Formula & Method & ρ$_{mass}$ [g/cm³] \\
\hline
amorphous Sc36Sb32Mg19Ti13 oxide & an ML model of a learned potential & 4.2 \\
amorphous 30.4Al₂O₃·17.8Y₂O₃·32.6CaO·19.3TiO₂ & an ML model of a learned potential & 3.8 \\
amorphous Ge$_{0.53}$Sr$_{0.47}$O$_{1.53}$ & an ML model of a learned potential & 4.1 \\
amorphous La$_{0.5}$Mg$_{0.5}$O$_{x}$N$_{y}$ (N/(N+O) = 0.39) & an ML model of a learned potential & 4.9 \\
amorphous Sb84Al16 oxide & an ML model of a learned potential & 4.3 \\
amorphous Si$_{0.77}$Mg$_{0.23}$O$_{x}$N$_{y}$ (N/(N+O) = 0.4) & an ML model of a learned potential & 2.7 \\
amorphous Sb91Mg9 oxide & an ML model of a learned potential & 4.3 \\
amorphous Ga45Y30Ta25 oxynitride with 40% N & an ML model of a learned potential & 5.8 \\
amorphous Ta61Si29Al10 oxynitride with 35% N & an ML model of a learned potential & 5.9 \\
amorphous As$_{38}$Ga$_{6}$Se$_{56}$ & an ML model of a learned potential & 4.3 \\
amorphous Ta$_{0.54}$Si$_{0.31}$La$_{0.15}$O$_{x}$N$_{y}$ (N/(N+O) = 0.39) & an ML model of a learned potential & 6.1 \\
amorphous Si62Sr28Al10 oxynitride with 16% N & an ML model of a learned potential & 3.1 \\
amorphous Ga oxynitride with 40% N & an ML model of a learned potential & 4.4 \\
amorphous Al$_{0.46}$Y$_{0.2}$Ta$_{0.17}$Si$_{0.17}$O$_{1.755}$ & an ML model of a learned potential & 4.3 \\
amorphous Ga$_{17}$S$_{61}$Sb$_{14}$Te$_{8}$ & an ML model of a learned potential & 3.7 \\
amorphous As$_{9}$Ge$_{19}$Se$_{13}$Si$_{11}$Te$_{48}$ & an ML model of a learned potential & 4.7 \\
amorphous Ti$_{0.45}$La$_{0.32}$Si$_{0.23}$O$_{1.84}$ & an ML model of a learned potential & 4.7 \\
amorphous As30Sb18Te52 & an ML model of a learned potential & 5.7 \\
amorphous Si$_{0.6}$Al$_{0.35}$Y$_{0.05}$O$_{x}$N$_{y}$ (N/(N+O) = 0.2) & an ML model of a learned potential & 2.8 \\
amorphous Ge17S62Te21 & an ML model of a learned potential & 3.2 \\
amorphous Al$_{0.64}$Sr$_{0.2}$Si$_{0.16}$O$_{1.48}$ & an ML model of a learned potential & 3.1 \\
amorphous Ga$_{0.65}$Ba$_{0.35}$O$_{x}$N$_{y}$ (N/(N+O) = 0.2) & an ML model of a learned potential & 4.6 \\
amorphous Sr$_{0.32}$Y$_{0.32}$Si$_{0.25}$Al$_{0.11}$O$_{1.465}$ & an ML model of a learned potential & 4.1 \\
amorphous Ge$_{27}$S$_{64}$Te$_{9}$ & an ML model of a learned potential & 2.7 \\